At the ML-r2SCAN+rVV10 level, a (100)-oriented surface of orthorhombic Ba₃SiSe₅ (Pnma, #62) (from the bulk band edges) shows an ionisation energy of 4.41 eV.